| Formula | Symmetry | Case | Theory | Remark | Result |
|---|---|---|---|---|---|
| BaRh3Si2 | P6/mmm | - | ML-r2SCAN | - | elastic constant (C44) 83 GPa |
| VRh on AlAs(110) | - | - | ML-r2SCAN with HSE06 band edges | this method failed a lab check | hole barrier 1.2 eV |
| La6Sn2Rh9Pb6 | R-3 | - | ML-r2SCAN | - | permittivity at 633 nm (ε2) 18 |
| Li2CdMgF6 | R3 | - | ML-r2SCAN+U shifted to the HSE06 gap | - | refractive index at 589 nm (across c) 1.5 |
| CaMg7Au4O12F4 | Pnma | at 300 K | ML-r2SCAN | - | median free path (heat carriers) 43 nm |
| Y4Be3O9 | R3 | neutral vacant O site (Vac_O) | ML-r2SCAN | - | change of the net moment by a vacancy 0.00 μB |
| V2Ru5AlB2 | P4/mbm | - | ML-r2SCAN | - | sunlight absorbed by an opaque piece 42 % |
| Co7Zn12 | P-1 | - | ML-r2SCAN | - | largest spin moment within a sphere 1.7 μB |
| Ca2Ir2In3Ge | Cm | - | ML-r2SCAN | - | elastic constant (C44) 54 GPa |
| SrLaTaVO6 | Pc | - | ML-r2SCAN+U shifted to the HSE06 gap | - | direct absorption at 589 nm 0 per μm |
| CaZn7O8 | P4_2/mnm | - | ML-HSE06 | - | estimated least direct gap 2.6 eV |
| Y4AgZn3 | C2 | - | ML-r2SCAN | - | interband ε2 (0.75 eV) 40 |